Q: What does ML-DFT (r2SCAN) give for Ca8Dy2Mg2Zn2Sn3 in I-42m?
A: The ω_p is 1.9 eV.

Task: estimate the ML-DFT (r2SCAN) result for Ba2Au3Sn4Bi in P-4m2.
Answer: ω_p 3.6 eV

Task: estimate the ML-DFT (r2SCAN) result for Ca2Ag5Ga4 in Fmmm.
Answer: ω_p 4.4 eV

Task: estimate the ML-DFT (r2SCAN) result for YSrAg3 in Cmcm.
Answer: ω_p 3.8 eV

Q: What does ML-DFT (r2SCAN) give for Sc8InSn7Ir8Ru8 in F-43m?
A: The ω_p is 2.8 eV.

Q: What does ML-DFT (r2SCAN) give for Ba2Rh2Zr in Immm?
A: The ω_p is 3.2 eV.

Q: What does ML-DFT (r2SCAN) give for Nb2Ir4Co3 in C2/m?
A: The ω_p is 3.2 eV.

Q: What does ML-DFT (r2SCAN) give for Ba3Ag2In9 in Immm?
A: The ω_p is 3.2 eV.

Q: What does ML-DFT (r2SCAN) give for Ti6SnN3 in P6_3/mmc?
A: The ω_p is 2.8 eV.

Task: estimate the ML-DFT (r2SCAN) result for FeMo14Ni in P4/mmm.
Answer: ω_p 4.4 eV

Task: estimate the ML-DFT (r2SCAN) result for Pt3In3Sn4 in Im-3m.
Answer: ω_p 3.8 eV

Task: estimate the ML-DFT (r2SCAN) result for GaIrRh in P4/nmm.
Answer: ω_p 5.5 eV

Q: What does ML-r²SCAN, from the Fermi surface give for MgSiGe6 in I-4m2?
A: The direction-averaged plasma frequency is 1.9 eV.

Q: What does ML-DFT (r2SCAN) give for Sr5Si3 in P6_3/mcm?
A: The r2SCAN plasma frequency is 1.4 eV.

Task: estimate the ML-DFT (r2SCAN) result for Mg2Ga2Co in C2/m.
Answer: ω_p 3.8 eV

Task: estimate the ML-DFT (r2SCAN) result for Sr2TiInSb3Rh3 in P-4m2.
Answer: ω_p 3.0 eV